Predictions of a model fitted to DFT for materials that may not exist

With ML-r2SCAN+rVV10 with HSE06 band edges, we obtain for ML Bi<sub>2</sub>Se<sub>3</sub> in contact with Co(0001) (remark: this method failed a lab check) an electron barrier of -0.8 eV.